Machine-learning estimates, not calculations

ML-predicted HSE06 gives one Ta atom in place of a host Hf atom and the Ag-on-Hf substitution side by side in monoclinic HfO2 (remark: shallow levels aren't counted) a transition level below conduction band (0/-1) of 4.19 eV.